These calculated values have been blurred a little, so none is exact

formula & space group & case & functional & remark & activation energy for migration (in all three dimensions) [eV] \\
\hline
SiC & F-43m & interstitial Zr diffusion, 3C, charge +4 & approximate r2SCAN & In r2SCAN a form with the displaced host atom further from the guest, or the host further rearranged, lies up to 0.5 eV below the lowest compact form & 3.04 \\